Estimates, from a fitted model

For each compound: ML-estimated band gap [eV]; ML-estimated heat of formation [eV/at.]; ML-estimated Debye temperature [kelvins]
PI₂NF₂ = 2.89 -0.90 140
MgCd₃S₄ = 2.98 -0.99 240
Ba₁.₅₅₁₆Yb₀.₁₇₂₄H₂.₄₄₇Cl = 2.20 -1.32 230
CoGeS₃ = 1.73 -0.51 280
ZrS₁.₀₈Se₀.₉₂ = 1.43 -1.65 240
H₁.₆F₀.₄ = 11.57 -0.47 200
S3.25Sb0.75 = 2.06 -0.12 190
CsBr₃ [Pnma] = 2.58 -1.12 98
ZnErBS₄ = 3.05 -1.31 320
AsBrTe = 1.47 -0.24 160
PSYb = 0.87 -1.59 300
Rb₂CdSi₃Te₈ = 1.67 -0.51 140
Cs₂Ta₀.₉₅Nb₀.₀₅AgS₄ [Fddd] = 2.76 -1.17 140
La₄ScSbSe₉ = 1.07 -1.83 230
ZnSiK₂O₄ = 5.32 -2.51 400
Sr2Ni0.1Zn0.9TeO6 = 4.09 -2.34 390
Ho₀.₆Sm₀.₄InO₃ = 3.80 -2.88 400
Cs₂MgSc₂Te₅ = 1.64 -1.38 160
NdCdSeO = 2.24 -2.20 240
Ba₄Sb₀.₉Bi₂.₁Te₈Cl = 0.65 -1.16 170
Ir₁.₅₂P₀.₄₈YO₄Cl = 2.10 -2.02 290
BCaOSe = 3.40 -2.12 290
Ba6Tm2Sb3As3S18 = 1.89 -1.40 230
NaYGa₄S₈ = 3.19 -1.24 280
Rb0.5Cs0.5Sb4H13 = 3.26 0.11 150
Na₆CdSe₄ = 2.52 -1.14 230
CsZn0.15W1.85O6 = 3.36 -2.26 280
K₀.₅Rb₀.₅F = 10.14 -2.91 270
Ir₀.₆₃₆₅Rh₀.₀₃₃₅Se₂ = 0.62 -0.39 270
Cd₃AsSe₄Br = 2.18 -0.55 170
Na2Cd2Te3 = 1.86 -0.72 150
Li₀.₉₄Na₀.₀₆CdP = 1.35 -0.56 350